Machine-learning estimates, not calculations

BaNbO3(100) deposited on RbLuSe2(10-11) / ML-estimated r²SCAN+rVV10 (remark: this method failed a lab check: work of separation) / interface separation energy: 0.7 J/m^2
V(110) on Nb2C(01−11) (anti-CdI2 structure) / ML-estimated r²SCAN+rVV10 (remark: this method has passed no lab check, and failed one on pairs that react) / work of interfacial separation per unit area: 4.7 J/m^2
Fd-3m TiW(110) [bcc (110)] on Pm-3m TiRe(100) / ML-estimated r²SCAN+rVV10 / interface separation energy: 5.6 J/m^2
ZrRu(110) deposited on Ti5Al2C3(0001) / ML-estimated r²SCAN+rVV10 / interface separation energy: 4.4 J/m^2
Xe(111) deposited on SrH2(100) / ML-estimated r²SCAN+rVV10 / interface separation energy: 0.2 J/m^2
Bi4Te3(10-11) deposited on Hf2N2S(01-11) / ML-estimated r²SCAN+rVV10 / interface separation energy: 0.5 J/m^2
Pm-3m YAg(111) on Fm-3m ScS(100) / ML-estimated r²SCAN+rVV10 / interface separation energy: 1.2 J/m^2
NbGa3(101) deposited on TiGe2(111) / ML-estimated r²SCAN+rVV10 / interface separation energy: 2.5 J/m^2
PdHg(111) deposited on CoGa3(001) / ML-estimated r²SCAN+rVV10 / interface separation energy: 2.8 J/m^2
YF3(010) deposited on ScTaO4(110) / ML-estimated r²SCAN+rVV10 / interface separation energy: 1.1 J/m^2
Ti5Si3(10-10) deposited on Ti9Se2(010) / ML-estimated r²SCAN+rVV10 / interface separation energy: 3.2 J/m^2
IrO2(101) (rutile type) covered by Hf(0001) / ML-estimated r²SCAN+rVV10 (remark: this method has passed no lab check, and failed one on pairs that react) / work of interfacial separation per unit area: 6.3 J/m^2